compound; method; remark; Schottky barrier to the conduction band [eV]
TaN (100)/1L GaTe; ML-r2SCAN+rVV10 with HSE06 band edges; this method failed a lab check; 0.5